Approximate values from a learned model for known or invented materials (not first-principles results):

1. Ag2Ni10Fe4YLa12 (#111): ML-r²SCAN bulk modulus 57 GPa
2. LiAuI4 homobilayer: ML-r²SCAN+rVV10 (remark: this method failed a lab check) work of adhesion 0.25 J/m2